Values estimated by a neural network for known or invented materials:

With ML-r2SCAN, we obtain for a (20-21) slab of CuScSi in P-62m a specific surface energy of 1.70 J m⁻². Calculations on the strontium–vanadium anti-site defect pair in La2Nb2O15Sr3V3 in R-3m (charge: 0) with ML-r2SCAN yield an energy required to interchange two atoms on nearby lattice sites of 4.21 eV. With ML-r2SCAN+rVV10, we obtain for Au(100) (Fm-3m)/MoTe2(0001) (P63/mmc) (remark: this method failed a lab check) a work of separation W_sep of 0.88 J m⁻². Calculations on the SrZr0.25Hf0.75O3/AgNbO3 heterojunction, (001) orientation, at the in-plane lattice constant of LSAT with an ML model of a dielectric-dependent hybrid + spin-orbit coupling (remark: this method failed a lab check) yield a valence band offset (SrZr0.25Hf0.75O3 relative to AgNbO3) of -1.34 eV.